Estimates for ideal, clean interfaces

estimated r2SCAN+rVV10 run on NaCl-type ThSe(100)/fcc Pd(110) finished: work of separation (WoS) = 3.76 J m-2